Task: estimate the ML-r²SCAN result for Ba7Mg5N16W4 [R3].
Answer: predicted least direct gap with spin-orbit coupling 2.75 eV

Task: estimate the ML-HSE result for Po3Y2 [Fddd].
Answer: predicted least direct gap with spin-orbit coupling 0.35 eV

Q: What does ML-HSE give for KBaTa2Si6O18 [P312]?
A: The predicted least direct gap with spin-orbit coupling is 1.20 eV.

Task: estimate the ML-r²SCAN result for Mg2O5S [C2/m].
Answer: predicted least direct gap with spin-orbit coupling 5.25 eV

Task: estimate the ML-r2SCAN+rVV10 result for Br6HfSr [C2/m].
Answer: predicted least direct gap with spin-orbit coupling 3.30 eV

Q: What does ML-HSE give for BaBrF3Rb2 [Cmc21]?
A: The predicted least direct gap with spin-orbit coupling is 6.04 eV.

Q: What does ML-r2SCAN+rVV10 give for Au2F8Ge [P-1]?
A: The predicted least direct gap with spin-orbit coupling is 1.62 eV.

Task: estimate the ML-HSE result for BiBSn2S5 [Cmc21].
Answer: predicted least direct gap with spin-orbit coupling 1.35 eV

Task: estimate the ML-r²SCAN result for Ag15Cd8CuS32Si8 [P1].
Answer: predicted least direct gap with spin-orbit coupling 1.39 eV

Task: estimate the ML-r²SCAN result for CsTlNa2F6 [R3].
Answer: predicted least direct gap with spin-orbit coupling 4.02 eV

Q: What does ML-HSE give for Cl2H18N2O14 [P1]?
A: The predicted least direct gap with spin-orbit coupling is 6.12 eV.

Task: estimate the ML-HSE result for Na2Cu2ThSe4 [P-1].
Answer: predicted least direct gap with spin-orbit coupling 1.80 eV

Q: What does ML-HSE give for CaAgRuF6 [P42nm]?
A: The predicted least direct gap with spin-orbit coupling is 2.68 eV.

Task: estimate the ML-HSE result for AgAs2CuK4 [C2/m].
Answer: predicted least direct gap with spin-orbit coupling 1.88 eV

Q: What does ML-HSE give for As3FrZn4 [P4/mmm]?
A: The predicted least direct gap with spin-orbit coupling is 0.49 eV.

Q: What does ML-r2SCAN+rVV10 give for BeBiFrTe3 [P21/m]?
A: The predicted least direct gap with spin-orbit coupling is 0.83 eV.

Q: What does ML-HSE give for C8H16Br2N2OVS [P-1]?
A: The predicted least direct gap with spin-orbit coupling is 3.78 eV.

Q: What does ML-GW (G0W0@r2SCAN) give for Ag2HgGeTe4 [P21]?
A: The predicted least direct gap with spin-orbit coupling is 0.44 eV.

Q: What does ML-HSE give for ClCr3O4 [P2/c]?
A: The predicted least direct gap with spin-orbit coupling is 3.86 eV.

Q: What does ML-HSE give for Bi4ClO8Sb [P4/mmm]?
A: The predicted least direct gap with spin-orbit coupling is 2.74 eV.

Q: What does ML-r²SCAN give for Ac2Bi4O9 [C2]?
A: The predicted least direct gap with spin-orbit coupling is 1.95 eV.

Task: estimate the ML-HSE result for Ba4S3Te [Pmmm].
Answer: predicted least direct gap with spin-orbit coupling 2.38 eV

Q: What does ML-r2SCAN+rVV10 give for F6Pb2Pt [R-3]?
A: The predicted least direct gap with spin-orbit coupling is 2.86 eV.

Task: estimate the ML-HSE result for Be3CdHgSe5 [C2221].
Answer: predicted least direct gap with spin-orbit coupling 2.34 eV

Task: estimate the ML-r²SCAN result for Ac2CN2O2 [P-3m1].
Answer: predicted least direct gap with spin-orbit coupling 4.02 eV

Q: What does ML-HSE give for CaFI [P4/nmm]?
A: The predicted least direct gap with spin-orbit coupling is 4.91 eV.

Task: estimate the ML-r2SCAN+rVV10 result for C8H8NiF6N4Ta [P-1].
Answer: predicted least direct gap with spin-orbit coupling 1.73 eV

Q: What does ML-HSE give for Li2SiTe4Zn [I-4]?
A: The predicted least direct gap with spin-orbit coupling is 2.44 eV.

Q: What does ML-r²SCAN give for CuRaTe2O8 [C2]?
A: The predicted least direct gap with spin-orbit coupling is 1.41 eV.

Task: estimate the ML-r²SCAN result for BiF6MnRb [P312].
Answer: predicted least direct gap with spin-orbit coupling 3.00 eV

Task: estimate the ML-HSE result for C11H11ICl4O [P-1].
Answer: predicted least direct gap with spin-orbit coupling 4.19 eV

Q: What does ML-r2SCAN+rVV10 give for cubic Cl3RbYb?
A: The predicted least direct gap with spin-orbit coupling is 0.41 eV.